Surrogate-model predictions

* bixbyite In2O3, Lu_In-C_O associate: ML-estimated HSE06 (remark: shallow levels aren't counted) transition level below conduction band (+6/+4) 1.17 eV
* wurtzite GaN (space group P6_3mc, hexagonal), K_i-Be_i associate: ML-estimated HSE06 (remark: shallow levels aren't counted) transition level below conduction band (+3/+1) 0.31 eV
* orthorhombic Si2N2O (space group Cmc2_1, orthorhombic), Zr_Si-As_N associate: surrogate HSE06 (remark: shallow levels aren't counted) transition level below conduction band (-1/-2) 1.06 eV
* cubic MgO (space group Fm-3m, cubic), C_i-Cl_O associate: ML-HSE06 (remark: shallow levels aren't counted) transition level below conduction band (+5/+3) 5.42 eV
* HfSiO4 (space group I41/amd), As on Hf's site next to Cd on Si's site: estimated HSE06 (remark: shallow levels aren't counted) transition level below conduction band (+2/+1) 7.01 eV
* InGaZnO4 (space group P2/m), Al on Ga's site next to Mg on Ga's site, an ordered alloy: surrogate HSE06 (remark: shallow levels aren't counted) transition level below conduction band (+1/0) 2.91 eV
* diamond-cubic Ge (space group Fd-3m, cubic), Mn_i-S_Ge associate: estimated HSE06 (remark: shallow levels aren't counted) transition level below conduction band (+1/0) 0.03 eV
* diamond cubic Si, Fe_i-V_Si associate: estimated HSE06 (remark: shallow levels aren't counted) transition level below conduction band (+1/0) 1.02 eV
* monoclinic HfO2 (space group P2_1/c, monoclinic), Co_i-W_Hf associate: estimated HSE06 (remark: shallow levels aren't counted) transition level below conduction band (-2/-3) 0.44 eV
* ceria (CeO2) (space group Fm-3m), C on Ce's site next to Ga on Ce's site: estimated HSE06 (remark: shallow levels aren't counted) transition level below conduction band (+2/+1) 2.81 eV
* cubic Y2O3 (space group Ia-3), C on O's site next to a vacancy of Y: ML-predicted HSE06 (remark: shallow levels aren't counted) transition level below conduction band (-1/-3) 1.18 eV
* wurtzite ZnO, Cu_Zn-Cu_Zn associate: ML-estimated HSE06 (remark: shallow levels aren't counted) transition level below conduction band (0/-1) 0.03 eV